A fitted model's guesses for materials that may not exist (not first-principles results)

Pd12Ag6Hg14Ra15S10 (P-4m2, #115); ML-HSE06; estimated energy band gap: 0.00 eV
Sr2Li5ScS6 (C2/m, #12); ML-HSE06; estimated energy band gap: 3.17 eV
Rb3Ca3Cd2F13 (P-1); ML-HSE06; estimated energy band gap: 6.84 eV
CaSmAlO4 (I4mm); ML-HSE06 (remark: 4f levels left out); estimated energy band gap: 4.83 eV
CH8BLiN2O (C2/c, #15); ML-HSE06; estimated energy band gap: 6.90 eV
CaLa3Al4In5Ga15 (Cc, #9); ML-HSE06; estimated energy band gap: 0.00 eV
RbRhWO5 (C2/m, #12); ML-HSE06; estimated energy band gap: 2.55 eV
HfTiCoRh (R3, #146); ML-HSE06; estimated energy band gap: 0.00 eV
KMgAlF6 (Imma, #74); an ML model of an optimally tuned hybrid with spin-orbit coupling; estimated energy band gap: 11.26 eV
YBiSe3 (I41/amd, #141); ML-HSE06; estimated energy band gap: 1.33 eV
SrMgBiH (P4/nmm, #129); ML-HSE06; estimated energy band gap: 1.22 eV
Nd2Cd5O8 (Immm, #71); ML-HSE06 (remark: 4f levels left out); estimated energy band gap: 1.57 eV
RbLi3ZrS4 (Pc); ML-HSE06; estimated energy band gap: 3.95 eV
SrBiTaO4F2 (Pc, #7); ML-HSE06; estimated energy band gap: 4.77 eV
Ra4ScThMo2B12 (P-1, #2); ML-HSE06; estimated energy band gap: 0.00 eV
Rb2Sn2O5 (C2/m); ML-HSE06; estimated energy band gap: 3.54 eV